Crystal  Symmetry  Case  Theory  Remark  Result
Cu₈O₁₂SbTa₃  I4/mmm  -  ML-r²SCAN  -  shear modulus 37 GPa
(110)-oriented MgYZn₂ surface  Fm-3m  -  ML-r²SCAN  -  H adsorption energy (r2SCAN) -0.7 eV
a-ZrO₂/Ir₃Mo interface, interfacial oxygen 7 nm⁻²  -  -  ML-r²SCAN  a learned potential made the glass; this method failed a lab check  Φ_m,eff 5.5 eV
Se₂Zr  P-3m1  dysprosium incorporated on the zirconium sublattice  ML-r²SCAN+rVV10 with HSE06 band edges  further charges may be stable; 4f levels left out  acceptor ionization energy (0/−1) 0.0 eV
BaSbSi  Pbca  -  ML-r²SCAN  -  static relative permittivity 19
ordered Ga₀.₇₅Al₀.₂₅N  Pm  mercury incorporated on the aluminum sublattice, in the growth that favours it most  ML-r²SCAN with HSE06 band edges  further charges may be stable  formation energy (E_F = E_g/2) 4.3 eV
Cu(111)/α-silicon nitride-type Si₃N₄(10−10) interface  -  -  ML-r²SCAN+rVV10  this method failed a lab check  separation work 1.9 J/m2
CoGa on GaN(10-10)  -  -  ML-r²SCAN with HSE06 band edges  this method failed a lab check  n-type SBH 1.0 eV
Sc₃In contact to ZnO(0001)  -  -  ML-r²SCAN with HSE06 band edges  this method failed a lab check  n-type SBH -0.2 eV
Cu₃Fe₃Sn₄TaTi₄  P3  -  ML-r²SCAN  -  estimated VBM–CBM gap 0.0 eV
CaMoO₄  I4₁/a  hydrogen interstitial defect  ML-DD-RSH-CAM  further charges may be stable  acceptor ionization energy (0/−1) 5.7 eV
glassy In₁₅Ge₁₉Se₂₇S₃₉ (at.%)  -  -  ML-r²SCAN+rVV10  a learned potential made the glass  gravimetric density 3.9 g/cc
cubic CdS(110) deposited on orthorhombic InVO₄(011)  -  -  ML-r²SCAN+rVV10 with HSE06 band edges  -  valence band offset ΔE_v (positive if lower in InVO₄) 1.8 eV
Pt  Fm-3m  Ru as a dilute alloying solute  ML-r²SCAN  -  solution energy referenced to the solute's elemental chemical potential -0.1 eV
BNOPdSr₂  P4/nmm  -  ML-r²SCAN+rVV10  -  E_form -1.7 eV per atom
glassy MgO–Al₂O₃–BaO (55.6 mol% MgO, 23.5 mol% Al₂O₃, 21 mol% BaO)  -  -  an ML model of a learned potential  -  specific mass 3.5 g/cc